Compound	Method	Remark	Estimated Tauc gap [eV]
amorphous Ta53Ti38Ba9 oxide	ML-r2SCAN with HSE06's shift	a learned potential made the glass; this method failed a lab check	4.3